Surrogate-model predictions

{"compound": "silver (100) grown on aluminum niobate (001)", "method": "ML-estimated r²SCAN+rVV10", "remark": "this method failed a lab check: work of separation", "work of separation [J/m²]": 0.64}